Surrogate-model predictions for real and hypothetical materials

La2Rh3PdGa4 (space group P-4m2)
functional: ML-r²SCAN
interband ε2 (1.5 eV): 19.5

cubic SrF2 (110)/pyrochlore-type La2Zr2O7 (110)
functional: ML-r²SCAN+rVV10
interface dipole: -0.55 eV